# Output of a DFT surrogate for possibly hypothetical materials (not calculations)

ML-r2SCAN+rVV10 with HSE06 band edges gives the Bi₄Ge₃O₁₂(110)/SiC₂N₄(100) interface a VBO (film relative to the substrate) of -0.35 eV.
ML-r2SCAN+rVV10 with HSE06 band edges gives the GdTaO₄(010)/rhombohedral MoS₂(0001) interface (remark: 4f levels left out) a VBO (film relative to the substrate) of -2.80 eV.
ML-r2SCAN+rVV10 with HSE06 band edges gives the PtAs₂(100)/CuInTe₂(001) interface a VBO (film relative to the substrate) of -0.23 eV.
ML-r2SCAN+rVV10 with HSE06 band edges gives R-3m Ba2NF(10-14) on Fm-3m SrF2(111) a VBO (film relative to the substrate) of 6.20 eV.
ML-r2SCAN+rVV10 with HSE06 band edges predicts that the BaCu₂O₂(001)/Cu₂ZnSnS₄(100) interface has a VBO (film relative to the substrate) of 0.05 eV.
ML-r2SCAN+rVV10 with HSE06 band edges gives Fm-3m MgO(100) on Pnnm PtO2(110) a VBO (film relative to the substrate) of -0.40 eV.
ML-r2SCAN+rVV10 with HSE06 band edges gives the BaTe₃(001)/MgTe(10-10) interface, coincidence cell 2 a VBO (film relative to the substrate) of -0.09 eV.
ML-r2SCAN+rVV10 with HSE06 band edges gives F-43m BeTe(100) on Pca21 PtGeSe(010) a VBO (film relative to the substrate) of 0.20 eV.
ML-r2SCAN+rVV10 with HSE06 band edges gives the K₂SO₄(100)/GaP(100) interface a VBO (film relative to the substrate) of -3.49 eV.
ML-r2SCAN+rVV10 with HSE06 band edges gives the As₂Te₃(100)/Ca₂SnO₄(010) interface a VBO (film relative to the substrate) of 2.50 eV.
ML-r2SCAN+rVV10 with HSE06 band edges gives P-1 HfZrO4(001) [baddeleyite (001)] on I-42d CuGaSe2(101), fit 2 a VBO (film relative to the substrate) of -3.03 eV.
ML-r2SCAN+rVV10 with HSE06 band edges predicts that the Bi₂O₂Se(112)/Ca₄As₂O(001) interface has a VBO (film relative to the substrate) of -1.01 eV.